Estimates for ideal, clean interfaces

a film of TiSi2(021) (Cmcm) on PtTe(0001) (R-3m) was studied in ML-estimated r2SCAN+rVV10, where its work of interfacial separation equals 0.88 J m⁻². Within ML-estimated r2SCAN+rVV10, P63/mmc Ru(0001) on R-3c FeBO3(0001) (remark: this method failed a lab check: work of separation) is found to have a work of interfacial separation of 1.73 J m⁻². Within ML-estimated r2SCAN+rVV10, a film of NiSi2(110) (Fm-3m) on W2B(001) (I4/mcm) is found to have a work of interfacial separation of 4.47 J m⁻². Within ML-estimated r2SCAN+rVV10, a film of TaN(10-11) (P-6m2) on PtSb(10-10) (P6_3/mmc) is found to have a work of interfacial separation of 2.67 J m⁻². Within ML-estimated r2SCAN+rVV10, Pa-3 PdSb2(100) on Im-3m Na(100) is found to have a work of interfacial separation of 1.15 J m⁻². Within ML-estimated r2SCAN+rVV10, Ca(001) on TiC(110) (rock salt structure) (remark: this method has passed no lab check, and failed one on pairs that react) is found to have a work of separation (WoS) of 2.75 J m⁻². Within ML-estimated r2SCAN+rVV10, a film of PdCu3(111) (Pm-3m) on HfB12(111) (Fm-3m) is found to have a work of interfacial separation of 4.18 J m⁻². a film of SrCuAs(0001) (P6_3/mmc) on Ag3PS4(010) (Pmn2_1) was studied in ML-estimated r2SCAN+rVV10, where its work of interfacial separation equals 0.87 J m⁻². Within ML-estimated r2SCAN+rVV10, a film of ScAl3(110) (Pm-3m) on AgAlSe2(101) (I-42d) (remark: this method failed a lab check: work of separation) is found to have a work of interfacial separation of 1.65 J m⁻². Within ML-estimated r2SCAN+rVV10, a film of LuIr2(111) (Fd-3m) on MnPS3(001) (C2/m) (remark: this method failed a lab check: work of separation) is found to have a work of interfacial separation of 1.86 J m⁻². Within ML-estimated r2SCAN+rVV10, a film of TiSe(10-10) (P6_3/mmc) on Pd5B2(100) (C2/c) is found to have a work of interfacial separation of 1.91 J m⁻². Within ML-estimated r2SCAN+rVV10, a film of SiO2(10-11) (P3_221) on Si2CN4(100) (Aea2) is found to have a work of interfacial separation of 3.27 J m⁻².